# ML estimates for possibly hypothetical materials (not simulated directly)

With ML-DD-RSH-CAM, we obtain for a substitutional carbon impurity at the nitrogen site in titanium(IV) nitride (Ti3N4) (I-43d, cubic) (remark: further charges may be stable) a trap level E_t − E_v (+/0) of 0.32 eV. With ML-DD-RSH-CAM, we obtain for a vacancy on the nitrogen sublattice in N2OTi2 (Cmc21, orthorhombic) (remark: further charges may be stable) a trap level E_t − E_v (+/0) of 2.88 eV. Calculations on Sb on Sn's site in Mg2Sn2As3P (C2) with ML-HSE06 (remark: further charges may be stable) yield a trap level E_t − E_v (+/0) of 1.35 eV. Calculations on a substitutional fluorine impurity at the oxygen site in BaO6W2 (C2/m, monoclinic) with ML-HSE06 (remark: further charges may be stable) yield a trap level E_t − E_v (+/0) of 1.53 eV. Calculations on antisite sulfur on the zinc sublattice in MgS2Zn (R3m, rhombohedral) with ML-HSE06 (remark: further charges may be stable) yield a trap level E_t − E_v (+/0) of 0.86 eV. With ML-HSE06, we obtain for a substitutional nitrogen impurity at the oxygen site in C2FeO4PdRb (C2/m, monoclinic) (remark: further charges may be stable) a trap level E_t − E_v (+/0) of 0.01 eV. Calculations on a substitutional oxygen impurity at the fluorine site in AuF6Y (P4/mnc, tetragonal) with ML-r²SCAN with HSE06 band edges (remark: further charges may be stable) yield a trap level E_t − E_v (+/0) of 1.00 eV. Calculations on a native lanthanum interstitial in GaLa3O6 (Cmc21, orthorhombic) with ML-DD-RSH-CAM (remark: further charges may be stable) yield a trap level E_t − E_v (+/0) of 5.80 eV.